Approximate values: calculated results with some random noise added.

Question: For a Ge-for-Al substitution paired with a Si-for-Al substitution in α-Al2O3 (R-3c), what is the metastable (−1/−2) defect level below the bottom of the conduction band in approximate hybrid DFT (HSE06)? Answer: 2.24 eV.
Within the approximate r2SCAN+rVV10 approximation, the separation work for a CaSc2O4(001)/cubic LaAlO3(110) junction takes the value about 1.6 J/m2.
Question: For MoSi2N4 on SnS2, what is the conduction band lineup (MoSi2N4 measured from SnS2) in approximate r2SCAN+rVV10 with HSE06 band edges? Answer: 1.4 eV.
For the energy of the highest-lying transition state in which the impurity atom moves of Fe migration by the vacancy mechanism in Sc2O3 (Ia-3, bixbyite, on Sc's site, paired with a vacancy of Sc, charge -3, unpaired electrons: 5), approximate DFT (r2SCAN) yields 2.02 eV.
Using approximate hybrid DFT (HSE06), we find that the pair binding energy for neutral pair from neutral constituents (> 0 is attractive) for a Ta-for-Hf substitution paired with an O self-interstitial in monoclinic ZrHfO4 (Pc, ordered alloy phase) (remark: the host may rearrange around Ta_Hf–O_i(0)) is about 2.31 eV.
Turning to a Sc-for-Hf substitution paired with a vacant O site in orthorhombic HfO2 (Pca2_1), the approximate hybrid DFT (HSE06) pair binding energy for neutral pair from neutral constituents (> 0 is attractive) amounts to about 3.4 eV.
Next is a La-for-Hf substitution paired with a Mg-for-Hf substitution in m-HfO2, where approximate DFT (r2SCAN) puts the pair binding energy for (La_Hf-Mg_Hf)⁻³ from La_Hf⁻¹ + Mg_Hf⁻² (> 0 is attractive) at about -0.40 eV.
For the impurity segregation energy from the bulk of Ga for Si in the film (site 5, with 5 Ti and 3 Si as neighbours) at a contact of amorphous Ti0.50Si0.50 on Si, sample 1, approximate r2SCAN (VASP, relaxed) yields about -0.80 eV.
